Q: What does ML-DFT-r2SCAN give for triclinic Ga4GeO8 [P-1] (T = 300 K)?
A: The monoisotopic lattice thermal conductivity is 13.4 W m⁻¹ K⁻¹.